Neural-network predictions for real and hypothetical materials (not first-principles results).

With ML-r²SCAN+rVV10 with HSE06 band edges, we obtain for a Zn(0001) coating on bixbyite-type Y2O3(110) a barrier height ΦBn of 2.13 eV.

Calculations on Pt3Sn(111) on NaTaO3(120) (orthorhombic perovskite structure) with ML-r²SCAN+rVV10 with HSE06 band edges yield a barrier height ΦBn of 0.64 eV.

Calculations on a Tl(0001) coating on litharge-type PbO(001) with ML-r²SCAN+rVV10 with HSE06 band edges yield a barrier height ΦBn of 0.63 eV.

With ML-r²SCAN+rVV10 with HSE06 band edges, we obtain for an AgMg(110) coating on Ga2O3(010) (β-gallia type) a barrier height ΦBn of 0.70 eV.

Calculations on an Al(111) coating on scheelite-type SrMoO4(112) with ML-r²SCAN+rVV10 with HSE06 band edges yield a barrier height ΦBn of 0.62 eV.

With ML-r²SCAN+rVV10 with HSE06 band edges, we obtain for a Rh(111) coating on calcite-type CaCO3(10−14) a barrier height ΦBn of 3.99 eV.

With ML-r²SCAN+rVV10 with HSE06 band edges, we obtain for a Ni(111) coating on litharge-type SnO(001) a barrier height ΦBn of -0.21 eV.

Calculations on an Y(0001) coating on BaO-terminated cubic perovskite-type BaSnO3(001) with ML-r²SCAN+rVV10 with HSE06 band edges yield a barrier height ΦBn of -0.73 eV.

Calculations on an Au(111) coating on thortveitite-type Y2Si2O7(111) with ML-r²SCAN+rVV10 with HSE06 band edges yield a barrier height ΦBn of 3.40 eV.

Calculations on a Zr(0001) coating on rock salt-type NaF(001) with ML-r²SCAN+rVV10 with HSE06 band edges yield a barrier height ΦBn of 2.12 eV.

With ML-r²SCAN+rVV10 with HSE06 band edges, we obtain for AgMg(110) on K-ended KMgF3(001) (cubic perovskite structure) a barrier height ΦBn of 3.48 eV.

With ML-r²SCAN+rVV10 with HSE06 band edges, we obtain for CoAl(110) on LiNbO3(11−20) (lithium niobate structure) a barrier height ΦBn of 0.90 eV.

With ML-r²SCAN+rVV10 with HSE06 band edges, we obtain for a Cr(110) coating on zircon-type YVO4(110) a barrier height ΦBn of 0.36 eV.

With ML-r²SCAN+rVV10 with HSE06 band edges, we obtain for a Pt(001) coating on calcite-type MgCO3(10−14) a barrier height ΦBn of 3.58 eV.

Calculations on RuAl(110) on Nb2O5(100) (B-type pentoxide structure) with ML-r²SCAN+rVV10 with HSE06 band edges yield a barrier height ΦBn of 0.56 eV.

Calculations on RuAl(110) on AlPO4(10−12) (berlinite structure) with ML-r²SCAN+rVV10 with HSE06 band edges yield a barrier height ΦBn of 2.86 eV.

Calculations on Ti(0001) on V2O5(001) (shcherbinaite structure) with ML-r²SCAN+rVV10 with HSE06 band edges yield a barrier height ΦBn of 0.44 eV.

Calculations on a Cu(001) coating on Si3N4(10−10) (β-silicon nitride type) with ML-r²SCAN+rVV10 with HSE06 band edges yield a barrier height ΦBn of 3.64 eV.

Calculations on Sn(100) on Y2O3(110) (bixbyite structure) with ML-r²SCAN+rVV10 with HSE06 band edges yield a barrier height ΦBn of 2.09 eV.

Calculations on Re(0001) on ThO2(110) (fluorite structure) with ML-r²SCAN+rVV10 with HSE06 band edges yield a barrier height ΦBn of 2.77 eV.

Calculations on Sb(0001) on MgO(110) (rock salt structure) with ML-r²SCAN+rVV10 with HSE06 band edges yield a barrier height ΦBn of 3.89 eV.

With ML-r²SCAN+rVV10 with HSE06 band edges, we obtain for a NiAl(110) coating on orthorhombic perovskite-type CaSnO3(001) a barrier height ΦBn of 0.45 eV.

Calculations on a W(110) coating on orthorhombic perovskite-type NaTaO3(001) with ML-r²SCAN+rVV10 with HSE06 band edges yield a barrier height ΦBn of 0.18 eV.

Calculations on a Sb(0001) coating on fluorite-type SrF2(110) with ML-r²SCAN+rVV10 with HSE06 band edges yield a barrier height ΦBn of 5.05 eV.